A fitted model's guesses for possibly hypothetical materials:

Rh(110) contact to monolayer BiOBr
functional: ML-r2SCAN+rVV10 with HSE06 band edges
remark: this method failed a lab check
electron barrier: -0.42 eV

ZnCdSe (31.25% Zn)/ZnMgSe (75% Zn) interface on a (001) InP substrate
functional: ML-HSE06 + spin-orbit coupling
remark: this method failed a lab check
electron barrier from the first layer into the second: 0.64 eV

P3̄m1 MgBr₂(0001)/F4̄3m VFeSb(110) interface
functional: ML-r2SCAN+rVV10
remark: this method failed a lab check
work of separation: 0.23 J/m²

monolayer WSe2 on IrO2(110)
functional: ML-r2SCAN+rVV10
unrelaxed work of separation: 0.52 J/m²